Estimated by a model fitted to DFT

With ML-r²SCAN+rVV10, we obtain for hexagonal WC(11-20)/cubic K2PtCl6(100) (remark: this method failed a lab check: work of separation) a W_sep of 0.95 J/m^2.